Estimated by a model fitted to DFT

With ML-estimated r2SCAN+rVV10, we obtain for Pm-3m NbRh3(111) on Pm-3m SmRh(111) a W_sep of 3.69 J/m^2.
Calculations on Cmcm Gd₃NbO₇(010) on a R3̄m BaGeF₆(101̄0) substrate with ML-estimated r2SCAN+rVV10 yield a W_sep of 1.14 J/m^2.
Calculations on C2/c NdNbO₄(010) on an I4₁/amd ScPO₄(110) substrate with ML-estimated r2SCAN+rVV10 yield a W_sep of 1.13 J/m^2.
With ML-estimated r2SCAN+rVV10, we obtain for P4/mmm NbIr(101) on a Fm3̄m NdTe(100) substrate a W_sep of 2.25 J/m^2.
With ML-estimated r2SCAN+rVV10, we obtain for Fm3̄m Al(110) on a Pm3̄m LaMg(100) substrate a W_sep of 2.45 J/m^2.
With ML-estimated r2SCAN+rVV10, we obtain for Pnma Pt₃Ge₂(100) on an I4/mcm Ta₅Si₃(110) substrate a W_sep of 4.42 J/m^2.
Calculations on R3̄m Y₂C(0001) on a P6/mmm SrPd₅(0001) substrate with ML-estimated r2SCAN+rVV10 yield a W_sep of 3.89 J/m^2.
Calculations on Fd3̄m PrPt₂(100) on a P4/nmm BiOF(001) substrate with ML-estimated r2SCAN+rVV10 (remark: this method failed a lab check: work of separation) yield a W_sep of 1.41 J/m^2.
With ML-estimated r2SCAN+rVV10, we obtain for Os(0001) on a MgO(110) substrate (remark: this method failed a lab check: a work of adhesion's change between two substrates) a W_sep of 2.36 J/m^2.
Calculations on K(110) on a Ca-terminated CaTiO₃(010) substrate with ML-estimated r2SCAN+rVV10 (remark: this method failed a lab check: a work of adhesion's change between two substrates) yield a W_sep of 0.27 J/m^2.
With ML-estimated r2SCAN+rVV10, we obtain for P3̄m1 HfTe₂(0001) on a Fm3̄m Ag(110) substrate a W_sep of 0.85 J/m^2.
Calculations on Pm3̄m Ti₃AlN(110) on a F4̄3m ZnTe(100) substrate with ML-estimated r2SCAN+rVV10 (remark: this method failed a lab check: work of separation) yield a W_sep of 2.49 J/m^2.
With ML-estimated r2SCAN+rVV10, we obtain for La(111) on a NiSi(111) substrate (remark: this method has passed no lab check, and failed one on pairs that react) a W_sep of 3.02 J/m^2.
With ML-estimated r2SCAN+rVV10, we obtain for P3₁21 GaPO₄(101̄2) on a P3₁21 GeO₂(101̄1) substrate a W_sep of 1.68 J/m^2.
With ML-estimated r2SCAN+rVV10, we obtain for P-6m2 WC(10-11) on P6/mmm MgB2(0001) a W_sep of 5.23 J/m^2.
Calculations on P63mc Ru7B3(0001) on C2221 Y3TaO7(110) with ML-estimated r2SCAN+rVV10 (remark: this method failed a lab check: work of separation) yield a W_sep of 2.35 J/m^2.
Calculations on P6/mmm YCo₅(0001) on an I4/mcm Mo₅Ge₃(110) substrate with ML-estimated r2SCAN+rVV10 yield a W_sep of 4.09 J/m^2.
With ML-estimated r2SCAN+rVV10, we obtain for CuZn(110) on an IrO₂(101) substrate (remark: this method has passed no lab check, and failed one on pairs that react) a W_sep of 2.54 J/m^2.
With ML-estimated r2SCAN+rVV10, we obtain for Im-3m Cr(110) on P42/mnm GeO2(100) (remark: this method failed a lab check: work of separation) a W_sep of 3.67 J/m^2.
With ML-estimated r2SCAN+rVV10, we obtain for I4/mmm Pt2Si(100) on R-3c NaNO3(11-20) (remark: this method failed a lab check: work of separation) a W_sep of 0.5 J/m^2.
With ML-estimated r2SCAN+rVV10, we obtain for I4/m Ti₅Te₄(100) on a Fm3̄m Rb₂TeCl₆(110) substrate (remark: this method failed a lab check: work of separation) a W_sep of 0.59 J/m^2.
Calculations on Cmce LaOS(111) on Pnma BaBr2(001) with ML-estimated r2SCAN+rVV10 yield a W_sep of 0.54 J/m^2.
Calculations on I4/mmm HfH2(101) on I4/mcm W5Si3(101) with ML-estimated r2SCAN+rVV10 yield a W_sep of 3.4 J/m^2.
Calculations on P4/nmm InBi(001) on P63mc AlN(10-10) with ML-estimated r2SCAN+rVV10 (remark: this method failed a lab check: work of separation) yield a W_sep of 0.74 J/m^2.